# Output of a DFT surrogate for materials that may not exist (not calculations)

Compound & Symmetry & Theory & Bulk modulus [GPa] \\
\hline
Pa2SrSe6 & P-31m & ML-r²SCAN & 31.7 \\